# Surrogate-model predictions for real and hypothetical materials (not calculations)

C7H7TeCuN (P21/c); ML-r2SCAN+rVV10; hole effective mass mh*: 5 m0
TmRbO3 (P-3m1); ML-DD-r2SCANH (remark: 4f levels left out); predicted band-gap energy: 6.7 eV